| Formula | Space group | Theory | Intensity of the strongest infrared line [km/mol] |
|---|---|---|---|
| In2Se5 | #87 | ML-r2SCAN+rVV10 and r2SCAN | 973 |
| WLi4O5 | #2 | ML-r²SCAN | 958 |
| CsTh2As2P | P3m1 | ML-r²SCAN | 1611 |
| Mn2LiRbSi4O12 | #12 | ML-r2SCAN+U and HSE06 | 3198 |
| BiTcO5 | P-1 | ML-r²SCAN | 1301 |
| SnYNaO4 | #62 | ML-r²SCAN | 798 |
| PaCrSr2S6 | #14 | ML-r2SCAN+rVV10 and r2SCAN | 989 |
| In2TaAsO8 | #166 | ML-r²SCAN | 4620 |